{"formula": "YbAu6", "sg": "Pm-3m, #221", "case": "(110) slab", "xc": "ML-r²SCAN", "surface energy γ [J m⁻²]": 0.9}
{"formula": "BeSi2C2", "sg": "P3m1", "case": "neutral Be vacancy, Be-rich", "xc": "ML-r²SCAN", "defect formation energy [eV]": 1.5}
{"formula": "amorphous As33Si9Se58", "xc": "an ML model of a learned potential", "ρ_mass [g cm⁻³]": 3.9}
{"formula": "MgGeN2(010) deposited on CaHI(001)", "xc": "ML-r²SCAN+rVV10 with HSE06 band edges", "hole barrier from the film into the substrate [eV]": 0.5}